Calculated results with some random noise added

zinc blende ZnS (space group F-43m, cubic), vacancy–sodium defect pair (VS–NaZn) / approximate hybrid DFT (HSE06) / Eb (positive if bound) for Na(Zn)^- + V(S)^2+ → (Na(Zn)-V(S))^+ 1.87 eV